Rb2CSi3O9 (P63/m)
functional: ML-r²SCAN + SOC
valence-band spin-splitting energy: 0.0 meV

Lu4ZrTiO10 (Cc)
functional: ML-r²SCAN + SOC
valence-band spin-splitting energy: 3.8 meV

monoclinic InKS (C2/m)
functional: ML-r²SCAN + SOC
valence-band spin-splitting energy: 0.0 meV

CaNiHf2O7 (Cmcm)
functional: ML-r²SCAN + SOC
valence-band spin-splitting energy: 0.0 meV

antifluorite K2S
functional: ML-r²SCAN + SOC
valence-band spin-splitting energy: 0.0 meV

rhombohedral Be4Cl9I9P2 (R-3m)
functional: ML-r²SCAN + SOC
valence-band spin-splitting energy: 0.0 meV

triclinic C24H14O4 (P-1)
functional: ML-r²SCAN + SOC
valence-band spin-splitting energy: 0.0 meV

monoclinic O37Re6Sr16 (C2/m)
functional: ML-r²SCAN + SOC
valence-band spin-splitting energy: 0.0 meV

monoclinic Ti9H12C3SN8O3 (P2_1/c)
functional: ML-r²SCAN + SOC
valence-band spin-splitting energy: 0.0 meV

monoclinic Na2S4ThZn (P2/m)
functional: ML-r²SCAN + SOC
valence-band spin-splitting energy: 0.0 meV

monoclinic AlMoO4 (C2/m)
functional: ML-r²SCAN + SOC
valence-band spin-splitting energy: 0.0 meV

triclinic C12H14N2O3Se (P-1)
functional: ML-r²SCAN + SOC
valence-band spin-splitting energy: 0.0 meV

C10H10BrNO3 (P21)
functional: ML-r²SCAN + SOC
valence-band spin-splitting energy: 0.2 meV

triclinic C21H17ClBaP3O2 (P1)
functional: ML-r²SCAN + SOC
valence-band spin-splitting energy: 0.1 meV

tetragonal BaN2OU (P4/nmm)
functional: ML-r²SCAN + SOC
valence-band spin-splitting energy: 0.0 meV

N12H16S2 (Pc)
functional: ML-r²SCAN + SOC
valence-band spin-splitting energy: 0.0 meV

CaTeSe3 (Pnma)
functional: ML-r²SCAN + SOC
valence-band spin-splitting energy: 0.0 meV

Be3Si3As2P4 (Cc)
functional: ML-r²SCAN + SOC
valence-band spin-splitting energy: 0.0 meV

triclinic Cl4INa3S2 (P-1)
functional: ML-r²SCAN + SOC
valence-band spin-splitting energy: 0.0 meV

monoclinic Hf2O5Rb2 (C2/m)
functional: ML-r²SCAN + SOC
valence-band spin-splitting energy: 0.0 meV

triclinic BaF8Nb2S2 (P-1)
functional: ML-r²SCAN + SOC
valence-band spin-splitting energy: 0.0 meV

monoclinic BrF2In2K (P2_1/m)
functional: ML-r²SCAN + SOC
valence-band spin-splitting energy: 0.0 meV

orthorhombic BaCa3Ge3PtSe8 (Imma)
functional: ML-r²SCAN + SOC
valence-band spin-splitting energy: 0.0 meV

Ra3TeAs4SO2 (C2)
functional: ML-r²SCAN + SOC
valence-band spin-splitting energy: 10.4 meV